# Values estimated by a neural network for real and hypothetical materials

- cubic GaGd3O6 (Ia-3, #206), O vacancy hopping, ion charge: -2, path: the easiest: ML-HSE06 on a learned potential's paths migration barrier 0.68 eV
- SrRu2O6 (P-31m), Sr migration by the vacancy mechanism, charge: 2, path: the easiest: ML-HSE06 on a learned potential's paths migration barrier 2.18 eV
- trigonal Cu6Nb3S2Se4Te4 (P31m, #157), S vacancy hopping, path: the easiest: ML-r²SCAN on a learned potential's paths migration barrier 2.11 eV
- CuZnSc2GaO6 (P2/m), Ga migration by the interstitial mechanism, charge: 2, path: the easiest: ML-HSE06 on a learned potential's paths migration barrier 0.75 eV
- hexagonal BiIr2O (P6_3/mmc, #194), O hopping between interstitial positions, path: the easiest: ML-r²SCAN on a learned potential's paths migration barrier 1.18 eV
- IrZn4C3 (P-3m1), C migration by the interstitial mechanism, path: the easiest: ML-r²SCAN on a learned potential's paths migration barrier 1.14 eV
- monoclinic CsGaSeTe (C2/c, #15), Te vacancy hopping, ion charge: 1, path: the easiest: ML-HSE06 on a learned potential's paths migration barrier 0.68 eV
- rhombohedral F6HgK4 (R-3c, #167), Hg vacancy hopping, ion charge: 2, path: the easiest: ML-r²SCAN on a learned potential's paths migration barrier 1.44 eV
- NdInO3 (P63cm), Nd migration by the vacancy mechanism, charge: 3, path: the easiest: ML-HSE06 on a learned potential's paths migration barrier 2.82 eV
- orthorhombic Cs4Cu3Ga9NaRb3 (P2_12_12, #18), Cs hopping between interstitial positions, path: the easiest: ML-r²SCAN+rVV10 on a learned potential's paths migration barrier 0.25 eV
- spinel zinc cobaltite, O vacancy hopping, ion charge: -2, path: the easiest: ML-r²SCAN on a learned potential's paths migration barrier 1.86 eV
- fcc cobalt metal, Co vacancy hopping, path: the easiest: ML-r²SCAN on a learned potential's paths migration barrier 1.10 eV
- orthorhombic Na4SSe4W (Pna2_1, #33), S vacancy hopping, ion charge: -2, path: the easiest: ML-r²SCAN+rVV10 on a learned potential's paths migration barrier 0.98 eV
- PbCu2F6 (C2/m), Pb migration by the vacancy mechanism, path: the easiest: ML-r²SCAN on a learned potential's paths migration barrier 1.44 eV
- cubic ordered Al0.125Sc0.875N (Fm-3m, #225), N vacancy hopping, path: the easiest: ML-r²SCAN on a learned potential's paths migration barrier 3.05 eV
- triclinic AlNa8O10PTi (P-1, #2), P vacancy hopping, ion charge: 2, path: the easiest: ML-r²SCAN on a learned potential's paths migration barrier 2.56 eV
- tetragonal spinel dizinc titanate, O vacancy hopping, ion charge: -2, path: the easiest: ML-r²SCAN on a learned potential's paths migration barrier 0.82 eV
- triclinic CaGeO5Sn (P-1, #2), Ca vacancy hopping, ion charge: 2, path: the easiest: ML-r²SCAN on a learned potential's paths migration barrier 2.55 eV
- monoclinic Al2Hf2O14P2Sn (C2/c, #15), O vacancy hopping, ion charge: -2, path: the easiest: ML-HSE06 on a learned potential's paths migration barrier 1.19 eV
- hexagonal CaCu2Sn (P6_3/mmc, #194), Sn hopping between interstitial positions, path: the easiest: ML-r²SCAN on a learned potential's paths migration barrier 0.41 eV
- wurtzite-stannite Ag2S4SiZn, Ag vacancy hopping, ion charge: 1, path: the easiest: ML-r²SCAN on a learned potential's paths migration barrier 0.49 eV
- hexagonal Be2CN2O (P6_3mc, #186), O vacancy hopping, ion charge: -2, path: the easiest: ML-HSE06 on a learned potential's paths migration barrier 3.09 eV
- monoclinic AgAu2Ir (P2_1/m, #11), Au hopping between interstitial positions, path: the easiest: ML-r²SCAN on a learned potential's paths migration barrier 0.35 eV
- orthorhombic DyFeTc (Imma, #74), Fe vacancy hopping, path: the easiest: ML-r²SCAN on a learned potential's paths migration barrier 1.28 eV